A fitted model's guesses for possibly hypothetical materials (not calculations)

CoAg in C2/m
functional: ML-r²SCAN
intrinsic resistivity at 300 K: 4.61 μΩ cm

Sr3TeO4Br2 in Amm2, No. 38, at 300 K
functional: ML-r²SCAN
lattice thermal conductivity without isotope scattering: 1.45 W m⁻¹ K⁻¹